compound; space group; method; hole mass [m_e]
monoclinic C8H4F4O; P21/c, no. 14; ML-r2SCAN+rVV10; 7.5
monoclinic PbGeSe2; Pm, no. 6; ML-r2SCAN+rVV10; 0.236
monoclinic Fr2CdH3; C2/c, no. 15; ML-r2SCAN; 1.48
triclinic Se9H14N3O10S3Sm; P-1, no. 2; ML-r2SCAN+rVV10; 6.0
triclinic C6H20N6O8Pt; P-1, no. 2; ML-r2SCAN+rVV10; 11.2
CeMnSe3; P21/c; ML-r2SCAN+rVV10; 1.90
triclinic Ba5Zr2N6; P-1, no. 2; ML-r2SCAN; 4.5
NaBeBr3; C2/m; ML-r2SCAN+rVV10; 2.89
monoclinic TlAsS3; C2/m, no. 12; ML-r2SCAN+rVV10; 1.10
AcCoNpO6; P312; ML-r2SCAN+U; 7.6
K2TcI6; R-3; ML-r2SCAN+rVV10; 1.45
cubic Sc3GaO6; Ia-3, no. 206; ML-r2SCAN; 3.18